# Values estimated by a neural network for known or invented materials (not first-principles results)

amorphous Si69La31 oxide by ML-r²SCAN (remark: a learned potential made the glass) -> formation energy per atom -3.18 eV per atom